To the reader: each result here is what a machine-learned model estimates the named functional would give, not a calculation or measurement. Some random noise has been added.

Result for an interface holding 12.5 atoms of S per square nanometre between Ru (0001) and MgO (001) (rock salt structure) (remark: this method failed a lab check: a work of adhesion's change between two substrates), ML-predicted r²SCAN+rVV10 level, relaxed separation work (lower of the values for leaving the impurity on the film or on the substrate): about 0.6 J m⁻².
What does ML-predicted HSE06 give for the binding energy (positive if they attract) (between neutral defects) of a pair made of a Na dopant on a Ge site and interstitial vanadium in zinc-blende Si₀.₅Ge₀.₅ (ordered arrangement of the alloy atoms)? 2.3 eV.
For the iron-hydrogen pair (Fe_Ge–H_i) in diamond-cubic Ge, we find the ML-predicted HSE06 complex binding energy (positive = bound) for neutral defects to be 2.0 eV.
Checked the ML-predicted r2SCAN dopant segregation energy (best interface site relative to the semiconductor interior, negative if the interface is preferred) for the Zr interstitial at an interface site in the Ta2AlC/Si (111) stack (remark: an idealized interface) and got -2.20 eV.
The ML-predicted HSE06 number for the binding energy (positive if they attract) (between neutral defects) of the Cl–S complex (Cl(O)–S(i)) in θ-Al2O3 (C2/m, monoclinic) is about 2.85 eV.
The entry for one Bi atom in place of a host Si atom at the junction of Ga (α-gallium) and Si (110) (remark: an idealized interface) records the ML-predicted r2SCAN segregation energy (energy change on moving the dopant from inside the semiconductor to its most stable interface site) as -1.2 eV.
Within ML-predicted HSE06, the total binding energy for a vacancy decorated with two As and two Si on adjacent substitutional sites in diamond-cubic Ge (Fd-3m) (remark: all defects neutral) comes to 3.0 eV.
For ZnGa2O4 (001) (spinel structure) covered first with O at a dose of 4.3e14 cm^-2 and then with CuPd (110) (remark: not checked against measurements), ML-predicted r2SCAN gives the impurity-modified work of separation as 0.6 J m⁻².
Q: What is the ML-predicted r2SCAN segregation energy (negative when the best interface site is more stable than a site inside the semiconductor) for the Na interstitial at the interface that Si (100) forms with HfIr3 (relaxed from COD 1522740) (remark: an idealized interface)? A: -1.7 eV.
Result for a pair made of gold incorporated on the tungsten sublattice and bismuth incorporated on the sulfur sublattice in tungstenite (WS2) (P63/mmc, No. 194), ML-predicted HSE06 level, binding energy of the complex (neutral pair from neutral constituents, energy cost of separating the pair): 1.3 eV.
According to ML-predicted HSE06, the E$_b$ (> 0 is attractive) for neutral defects for the $\mathrm{Cd_{Si}}$–$\mathrm{W_{i}}$ complex in diamond cubic Si (Fd-3m) equals 2.0 eV.
The table lists the ML-predicted HSE06 pair binding energy (neutral pair from neutral constituents, positive means attraction) for the Ni–Sc complex (Ni_i–Sc_i) in cubic Sc2O3 (Ia-3, No. 206) as 0.5 eV.
Our ML-predicted r2SCAN estimate of the best-site segregation energy (interface minus semiconductor interior) for a substitutional P atom at the boundary between Ge (110) and a film of TiSi (FeB type) (remark: an idealized interface) is about -2.3 eV.
Result for the Rh2Sn/Si (111) interface with substitutional S on the Si site (remark: an idealized interface), ML-predicted r2SCAN level, dopant segregation energy (positive if the dopant prefers the semiconductor interior to every interface site): -1.6 eV.
As for the complex formed when N at an interstitial site joins the vacancy-dopant cluster SiV in diamond-cubic Ge (Fd-3m), the sequential binding energy (energy with which the preformed neutral cluster holds one further neutral interstitial) with ML-predicted HSE06 comes out at 3.29 eV.
The entry for interstitial Pd next to interstitial Ru in wurtzite GaN (P63mc) records the ML-predicted HSE06 E_b for neutral defects (> 0 is attractive) as about 2.2 eV.
For the binding energy (positive if they attract) (between neutral defects) of the Al-Fe pair (Al_i–Fe_i) in diamond-cubic Ge, ML-predicted HSE06 yields 1.9 eV.
Evaluating the segregation energy (energy change on moving the dopant from inside the semiconductor to its most stable interface site) for Be substituting for Ge at the Ni3Ge (Cu3Au type)/Ge (111) interface (remark: an idealized interface) with ML-predicted r2SCAN gives about -0.5 eV.
